Within ML-DFT-HSE06, Te on the F site in AuRbF4 (I4/mcm) (remark: further charges may be stable) is found to have a transition level above valence band (0/-1) of 3.7 eV.
Within ML-DD-RSH-CAM, a Te vacancy in Ga2InK3Te6 (I-4) (remark: further charges may be stable) is found to have a transition level above valence band (0/-1) of 2.1 eV.
Within ML-DD-RSH-CAM, antisite Br on the O sublattice in Y3O4Br (Cmcm) (remark: further charges may be stable) is found to have a transition level above valence band (0/-1) of 6.5 eV.
Within ML-r2SCAN+rVV10 with HSE06 band edges, S on As's site in Cd2Ge2As3P (C2) (remark: further charges may be stable) is found to have a transition level above valence band (0/-1) of 0.9 eV.
Within ML-DFT-HSE06, a Se vacancy in Pm2Se3 (Im-3m) (remark: further charges may be stable; 4f levels left out) is found to have a transition level above valence band (0/-1) of 1.8 eV.
N on O's site in GdY7O12 (I212121) was studied in ML-r2SCAN with HSE06 band edges (remark: further charges may be stable), where its transition level above valence band (0/-1) equals 2.4 eV.
Na on the Ra site in RaB2Cl8 (C2/m) was studied in ML-r2SCAN with HSE06 band edges (remark: further charges may be stable), where its transition level above valence band (0/-1) equals 1.8 eV.
La on B's site in Ra3La(BO3)3 (R-3) was studied in ML-r2SCAN with HSE06 band edges (remark: further charges may be stable), where its transition level above valence band (0/-1) equals 5.0 eV.
Within ML-DFT-HSE06, Cu on the Al site in AlCdSbS (R3m) (remark: further charges may be stable) is found to have a transition level above valence band (0/-1) of 0.2 eV.
N on the O site in Y2Ba3O6 (I4/mmm) was studied in ML-r2SCAN with HSE06 band edges (remark: further charges may be stable), where its transition level above valence band (0/-1) equals 1.8 eV.
Within ML-r2SCAN with HSE06 band edges, Si on the As site in MgAs2 (I4122) (remark: further charges may be stable) is found to have a transition level above valence band (0/-1) of 0.6 eV.
Within ML-DD-RSH-CAM, antisite Na on the Pb sublattice in Sc5PbNaO9 (P21/c) (remark: further charges may be stable) is found to have a transition level above valence band (0/-1) of 1.0 eV.
Within ML-r2SCAN with HSE06 band edges, a Mo vacancy in MoMgCa2O6 (R3) (remark: further charges may be stable) is found to have a transition level above valence band (0/-1) of 2.1 eV.
Antisite O on the vanadium sublattice in V2Al4O11 (P321) was studied in ML-DD-RSH-CAM (remark: further charges may be stable), where its transition level above valence band (0/-1) equals 3.7 eV.
Al on the Ge site in BaGe2O5 (Cmce) was studied in ML-DFT-HSE06 (remark: further charges may be stable), where its transition level above valence band (0/-1) equals 1.0 eV.
N on the O site in BiScB2O6 (R-3) was studied in ML-DFT-HSE06 (remark: further charges may be stable), where its transition level above valence band (0/-1) equals 1.5 eV.